B1 Ga2 (R3̄m) | ML-r²SCAN | total magnetic moment per atom 0.000 μB/atom
Ac4 Be3 O9 (P2₁/m) | ML-r²SCAN | total magnetic moment per atom 0.000 μB/atom
Pt1 Sn1 Zr1 (P6̄2m) | ML-PBEsol | total magnetic moment per atom 0.000 μB/atom
As5 Nb6 Te4 (P3̄m1) | ML-B3LYP | total magnetic moment per atom 0.000 μB/atom
Hg3 I2 O12 Sb4 (P1̄) | ML-r²SCAN+rVV10 | total magnetic moment per atom 0.000 μB/atom
BaMn3S2O10 (C2/m) | ML-r²SCAN+U | total magnetic moment per atom 0.000 μB/atom
Ca3 W1 (I4/mmm) | ML-r²SCAN | total magnetic moment per atom 0.001 μB/atom
CdZn6O7 (R3) | ML-HSE06 | total magnetic moment per atom 0.000 μB/atom
C4 In1 Ti3 (Cmmm) | ML-r²SCAN | total magnetic moment per atom 0.000 μB/atom
N1 Sm3 Zn1 (Cmcm) | ML-r²SCAN (remark: 4f moments left out) | total magnetic moment per atom 0.003 μB/atom
Mn8 W3 Zr1 (P3m1) | ML-r²SCAN | total magnetic moment per atom 0.001 μB/atom
Ba11 Mg4 Sn1 Zn6 (P4̄2m) | ML-r²SCAN | total magnetic moment per atom 0.003 μB/atom